Compound	Space group	Method	Adsorption energy of OH by RPBE [eV]
WCu$_{3}$As$_{4}$ (120) surface	Cm, no. 8	ML-RPBE	-0.1